Estimated by a model fitted to DFT

Q: What does ML-estimated r²SCAN+rVV10 give for the Fe₃Al₂Si₄ (010) (Cmcm)/Li₂S (111) (Fm-3m) interface (remark: this method failed a lab check: work of separation)?
A: The ideal work of separation is 0.95 J m-2.

Task: estimate the ML-estimated r²SCAN+rVV10 result for Fd-3m LiZn(100) on C2/m Ni3Sn4(100).
Answer: ideal work of separation 2.34 J m-2

Q: What does ML-estimated r²SCAN+rVV10 give for the Mo₅Si₃ (101) (I4/mcm)/MgV₂O₆ (001) (C2/m) interface (remark: this method failed a lab check: work of separation)?
A: The ideal work of separation is 2.34 J m-2.

Q: What does ML-estimated r²SCAN+rVV10 give for the V₂GaC (0001) (P6₃/mmc)/WO₃ (001) (P4/nmm) interface (remark: this method failed a lab check: work of separation)?
A: The ideal work of separation is 2.33 J m-2.